Estimates, from a fitted model

Under ambient conditions, YAl3As2H6O14 has an ML-estimated mean atomic volume of 9.8 Å³.

Under ambient conditions, HfInP has an ML-estimated mean atomic volume of 19.6 Å³.

Under ambient conditions, Ce2S2Pb has an ML-estimated mean atomic volume of 29 Å³.

Under ambient conditions, BaCdB has an ML-estimated mean atomic volume of 25 Å³.